Approximate values from a learned model for possibly hypothetical materials (not simulated directly):

| Crystal | Symmetry | Case | Theory | Remark | Result |
|---|---|---|---|---|---|
| Na₃POS₃ (sodium trithiophosphate) | Cmc2₁, #36 | (310) facet | ML-DFT-r2SCAN | - | IP 5.13 eV |
| amorphous zirconium-carbon-hydrogen (54 at.% Zr, 10 at.% C and 36 at.% H, 1.875 g/cm3) | - | - | ML-r2SCAN+rVV10 | a learned potential made the glass | formation energy -0.43 eV/atom |
| amorphous silver-germanium-tellurium (46 at.% Ag, 24 at.% Ge and 30 at.% Te) | - | - | ML-r2SCAN+rVV10 | a learned potential made the glass | formation energy 0.10 eV/atom |
| Ba₃Y₄O₉ | R32, #155 | - | ML-DFT-r2SCAN | - | incompressibility 111 GPa |
| P42/mnm MgF2(100) on P4mm BaTiO3(110) | - | - | ML-r2SCAN+rVV10 with HSE06 band edges | - | VBO (MgF₂ relative to BaTiO₃) -3.29 eV |
| LiHoTe₂ | Fd-3m, #227 | - | ML-r2SCAN+rVV10 | - | ΔH_f -1.53 eV/atom |
| KTl₂SbCl₆ | R3, #146 | - | ML-r2SCAN+rVV10 | - | hole effective mass m_h* 5.0 m0 |
| amorphous indium-nickel-gallium-selenium (49 at.% In, 18 at.% Ni, 10 at.% Ga and 23 at.% Se) | - | - | ML-r2SCAN+rVV10 | a learned potential made the glass | formation energy -0.22 eV/atom |
| rhombohedral Bi₂Se₃(0001) with a rhombohedral BaGeF₆(01-12) overlayer | - | - | ML-r2SCAN+rVV10 with HSE06 band edges | - | VBO (BaGeF₆ relative to Bi₂Se₃) -4.72 eV |
| Na₃Ca₂PN₄(201) surface | P2₁/m, #11 | - | ML-DFT-r2SCAN | - | IP 2.00 eV |
| PbSnO₃ (lead metastannate) | R3c, #161 | - | ML-DFT-r2SCAN | - | static relative permittivity 36.5 |
| Ba6Co2Te | P321 | - | ML-DFT-r2SCAN | - | estimated E_gap 0.00 eV |